crystal & symmetry & system & functional & electron work function [eV] \\
\hline
ScHf5C6 & C2/m & (13-3) surface & ML-r2SCAN & 4.41 \\